Estimates for ideal, clean interfaces

trigonal Ta2C (10-10)/orthorhombic ZnSiN2 (010) interface by surrogate r2SCAN+rVV10 (remark: this method failed a lab check: work of separation) => work of separation W_sep 3.5 J/m2
cubic LaB6 (111)/rhombohedral CaSnF6 (11-20) interface by surrogate r2SCAN+rVV10 (remark: this method failed a lab check: work of separation) => work of separation W_sep 0.7 J/m2
L12 ThRh3 (111)/CaCu5-type YCo5 (0001) interface by surrogate r2SCAN+rVV10 => work of separation W_sep 3.9 J/m2
cubic RbCl (100)/trigonal Rb2PtC2 (10-10) interface by surrogate r2SCAN+rVV10 => work of separation W_sep 0.2 J/m2
hexagonal Tc (10-11)/perovskite YScO3 (110) interface by surrogate r2SCAN+rVV10 (remark: this method failed a lab check: work of separation) => work of separation W_sep 1.8 J/m2
Sc(0001) on TaN(110) (rock salt structure) by surrogate r2SCAN+rVV10 (remark: this method has passed no lab check, and failed one on pairs that react) => work of separation W_sep 4.2 J/m2
C2/m In2Si2O7(010) on P-3m1 BaMg2Bi2(0001) by surrogate r2SCAN+rVV10 => work of separation W_sep 2.1 J/m2
cubic SrTl (110)/tetragonal ZnGa2Te4 (100) interface by surrogate r2SCAN+rVV10 (remark: this method failed a lab check: work of separation) => work of separation W_sep 1.1 J/m2
P-3m1 CaI2(0001) on P-3m1 La2O3(0001) by surrogate r2SCAN+rVV10 => work of separation W_sep 0.2 J/m2
monoclinic TaSe3 (10-1)/orthorhombic TaVO5 (010) interface by surrogate r2SCAN+rVV10 (remark: this method failed a lab check: work of separation) => work of separation W_sep 0.2 J/m2
cubic TaN (100)/half-Heusler ThNiSn (100) interface by surrogate r2SCAN+rVV10 (remark: this method failed a lab check: work of separation) => work of separation W_sep 1.7 J/m2
hexagonal Ti2AlC (0001)/scheelite-type CaZnF4 (001) interface by surrogate r2SCAN+rVV10 (remark: this method failed a lab check: work of separation) => work of separation W_sep 2.6 J/m2
cubic C (110)/tetragonal Sr4As2O (001) interface by surrogate r2SCAN+rVV10 => work of separation W_sep 1.2 J/m2
rhombohedral Ni3C (01-12)/cubic BP (110) interface by surrogate r2SCAN+rVV10 (remark: this method failed a lab check: work of separation) => work of separation W_sep 3.3 J/m2
I4/mmm WSi2(001) on Fm-3m Ir2P(100) by surrogate r2SCAN+rVV10 => work of separation W_sep 5.6 J/m2
cubic FeNi3 (100)/InSe (0001) [P6_3/mmc] interface by surrogate r2SCAN+rVV10 (remark: this method failed a lab check: work of separation) => work of separation W_sep 1.5 J/m2
rhombohedral InSe (0001)/trigonal La2O3 (0001) interface by surrogate r2SCAN+rVV10 => work of separation W_sep 0.4 J/m2
P-3m1 TiS2(0001) on Pm-3m UO3(110) by surrogate r2SCAN+rVV10 => work of separation W_sep 0.2 J/m2
cubic Ge (111)/cubic BeS (110) interface by surrogate r2SCAN+rVV10 => work of separation W_sep 0.7 J/m2
monoclinic MoO2 (010)/hexagonal Nb2GaC (0001) interface by surrogate r2SCAN+rVV10 => work of separation W_sep 3.9 J/m2
B2 TbMg (100)/Chevrel-phase Mo3Te4 (11-20) interface by surrogate r2SCAN+rVV10 => work of separation W_sep 2.5 J/m2
P-3m1 MgCl2(0001) on Pnma SnSe(100) by surrogate r2SCAN+rVV10 => work of separation W_sep 0.2 J/m2
Im-3m Cs(100) on P63/mmc AuSn(10-11) by surrogate r2SCAN+rVV10 => work of separation W_sep 1.1 J/m2
Fd-3m YIr2(110) on P4/mbm Nb3B2(110) by surrogate r2SCAN+rVV10 => work of separation W_sep 4.8 J/m2